Machine-learning estimates, not calculations

ML-estimated HSE06 hybrid DFT gives C on Si's site next to interstitial Si in zinc-blende SiGe [F-43m] (an ordered alloy) an association energy for (C_{Si}-Si_{i})⁰ formed from C_{Si}⁰ + Si_{i}⁰ (> 0 is attractive) of 1.26 eV.
surrogate r2SCAN meta-GGA predicts that Pt_{i} diffusion in BN [F-43m, No. 216] (zinc-blende, q=+2) has a migration barrier of 2.45 eV.
ML-estimated HSE06 hybrid DFT gives a La–Re defect pair (La_{Ga}–Re_{Ga}) in zinc blende GaAs [F-43m, No. 216] (remark: shallow levels aren't counted) an E(+/0) - E_VBM of 0.63 eV.
ML-r2SCAN meta-GGA gives vacancy-assisted diffusion of substitutional In on Be sites in BeO [P6_3mc, No. 186] (wurtzite, q=-3) a migration barrier of 2.19 eV.
ML-estimated HSE06 hybrid DFT predicts that a Na–O defect pair (Na_{Si}–O_{N}) in beta-Si3N4 [P6_3/m, No. 176] has an association energy for (Na_{Si}-O_{N})⁺ formed from Na_{Si}⁰ + O_{N}⁺ (> 0 is attractive) of 1.82 eV.
ML-r2SCAN meta-GGA gives Cl_{i} diffusion in MgO [Fm-3m, No. 225] (rock-salt, q=+3) a migration barrier of 1.43 eV.
ML-HSE06 hybrid DFT gives Al on Ti's site next to Ca on Ti's site in rutile TiO2 [P42/mnm] an association energy for (Al_{Ti}-Ca_{Ti})⁰ formed from Al_{Ti}⁰ + Ca_{Ti}⁰ (> 0 is attractive) of 0.66 eV.
ML-predicted r2SCAN meta-GGA predicts that Te_{i} diffusion in WS2 [P6_3/mmc, No. 194] (bulk 2H, q=+2) has a migration barrier of 1.16 eV.
ML-predicted HSE06 hybrid DFT predicts that a vacancy of O next to interstitial Na in cubic Y2O3 [Ia-3] (remark: shallow levels aren't counted) has an E(0/-) - E_VBM of 5.55 eV.
ML-predicted HSE06 hybrid DFT gives a Cl–Li defect pair (Cl_{C}–Li_{i}) in 4H-SiC an association energy for (Cl_{C}-Li_{i})⁰ formed from Cl_{C}⁻ + Li_{i}⁺ (> 0 is attractive) of 1.47 eV.
ML-predicted r2SCAN meta-GGA gives vacancy-assisted diffusion of substitutional Te on O sites in HfSiO4 [I4_1/amd, No. 141] (zircon-type, q=+2) a migration barrier of 3.42 eV.
estimated HSE06 hybrid DFT predicts that Be on Zn's site next to interstitial K in ZnTe [F-43m] has an association energy for Fermi energy at the valence band edge (> 0 is attractive) of 0.08 eV.
ML-HSE06 hybrid DFT predicts that F on N's site next to Y on Ga's site in wurtzite GaN [P63mc] has an association energy for (F_{N}-Y_{Ga})⁰ formed from F_{N}⁰ + Y_{Ga}⁰ (> 0 is attractive) of 0.8 eV.
ML-estimated HSE06 hybrid DFT gives a N–Ni defect pair (N_{i}–Ni_{i}) in monoclinic HfO2 an association energy for (N_{i}-Ni_{i})²⁺ formed from N_{i}⁺ + Ni_{i}⁺ (> 0 is attractive) of 0.4 eV.
ML-HSE06 hybrid DFT predicts that a F–Ga defect pair (F_{S}–Ga_{S}) in 2H-MoS2 has an association energy for Fermi energy at the valence band edge (> 0 is attractive) of 0.13 eV.
ML-estimated HSE06 hybrid DFT predicts that a Ge–Si defect pair (Ge_{B}–Si_{As}) in cubic BAs [F-43m, No. 216] has an association energy for neutral pair from neutral constituents (> 0 is attractive) of 2.5 eV.